monoclinic ZnSiO₃(110) on a cubic Cu₃VS₄(100) substrate, lattice match 2; ML-r2SCAN+rVV10 with HSE06 band edges; valence band offset ΔE_v (positive if lower in Cu₃VS₄): -3.1 eV